# Surrogate-model predictions for materials that may not exist (not calculations)

tetragonal Mg2CoBaIr2Al2 (P-4m2, no. 115) was studied in ML-DFT (r2SCAN), where its stiffness coefficient c12 equals 37 GPa.

Within ML-DFT (r2SCAN), cubic rubidium hexafluorosilicate (Fm-3m, no. 225) is found to have a stiffness coefficient c12 of 15 GPa.

tetragonal magnesium mercury selenide Mg3Hg2Se5 (I-4m2, no. 119) was studied in ML-r2SCAN+rVV10, where its stiffness coefficient c12 equals 31 GPa.

Within ML-r2SCAN+rVV10, BaCa2Sb2 (I4/mmm) is found to have a stiffness coefficient c12 of 23 GPa.

Within ML-r2SCAN+U, triclinic magnesium gallium cobalt oxide MgGa4CoO8 (P-1, no. 2) is found to have a stiffness coefficient c12 of 128 GPa.

C14H22Cl4N2NiO10 (P-1) was studied in ML-r2SCAN+rVV10, where its stiffness coefficient c12 equals 13 GPa.

Within ML-DFT (r2SCAN), monoclinic intermetallic AlGa4IrPd4 (Pm, no. 6) is found to have a stiffness coefficient c12 of 134 GPa.

Ba3Mg7Ti3Ni3Ag (P63mc) was studied in ML-DFT (r2SCAN), where its stiffness coefficient c12 equals 30 GPa.